crystal & space group & functional & volume-normalised absorption cross-section of a small spherical particle in water over 400–700 nm [μm²/μm³] \\
\hline
orthorhombic Ca₂PtMoAl₄ & Amm2 & ML-r2SCAN & 19.2 \\
La9In4Si12Ir6Pd2 & Immm & ML-r2SCAN & 14.0 \\
tetragonal Zr₈AgRh₃ & P4/mmm & ML-r2SCAN & 13.1 \\
tetragonal Ca₂Rh₄AlSb₃ & P4̄m2 & ML-r2SCAN & 26.3 \\
Ca4WAu3 & Pmm2 & ML-r2SCAN & 27.5 \\
orthorhombic Ga₃Zn & Pmmn & ML-r2SCAN & 3.15 \\
tetragonal Sr₄MnB₁₀Os₆Pd₁₀ & P4/nmm & ML-r2SCAN & 16.2 \\
tetragonal Na₂Dy₂InO₁₇ & P4̄2m & ML-r2SCAN & 3.45 \\
tetragonal Y₂Pt₃ZnGe₄ & P4̄m2 & ML-r2SCAN & 16.6 \\
tetragonal La₂PbSc₄ & I4/mmm & ML-r2SCAN+rVV10 & 18.3 \\
hexagonal BaScIn & P6̄m2 & ML-r2SCAN & 21.4 \\
tetragonal YNiGa₅ & P4/mmm & ML-r2SCAN & 10.9 \\